Surrogate-model predictions

- Be(0001) on top of anti-rutile-type Ti₂N(111): ML-predicted r2SCAN+rVV10 (remark: this method has passed no lab check, and failed one on pairs that react) work of separation W_sep 2.9 J m⁻²
- Bi(0001) on top of YIr₂(100): ML-predicted r2SCAN+rVV10 work of separation W_sep 1.6 J m⁻²
- CoPt(101) on top of SrF₂(111): ML-predicted r2SCAN+rVV10 (remark: this method failed a lab check: work of separation) work of separation W_sep 0.5 J m⁻²
- Pt(100) on top of K₂PdCl₄(111): ML-predicted r2SCAN+rVV10 (remark: this method failed a lab check: work of separation) work of separation W_sep 0.9 J m⁻²
- HfSi₂(010) on top of Mg₃NF₃(100): ML-predicted r2SCAN+rVV10 (remark: this method failed a lab check: work of separation) work of separation W_sep 1 J m⁻²
- YAg(110) on top of RbHoS₂(101̄4): ML-predicted r2SCAN+rVV10 (remark: this method failed a lab check: work of separation) work of separation W_sep 1.2 J m⁻²
- Ir(111) on top of CoSi₂(110): ML-predicted r2SCAN+rVV10 work of separation W_sep 4.8 J m⁻²
- SrAg₅(101̄0) on top of AgGaTe₂(110): ML-predicted r2SCAN+rVV10 (remark: this method failed a lab check: work of separation) work of separation W_sep 1.3 J m⁻²
- Rb₂TeCl₆(100) on top of KF(100): ML-predicted r2SCAN+rVV10 work of separation W_sep 0.2 J m⁻²
- Ta(110) on top of bismite-type Bi₂O₃(010): ML-predicted r2SCAN+rVV10 (remark: this method failed a lab check: a work of adhesion's change between two substrates) work of separation W_sep 2.2 J m⁻²
- Sm(0001) on top of Mo₅Si₃(110): ML-predicted r2SCAN+rVV10 work of separation W_sep 3.4 J m⁻²
- P-62m TaN(10-10) on P3112 V6C5(0001): ML-predicted r2SCAN+rVV10 work of separation W_sep 4.8 J m⁻²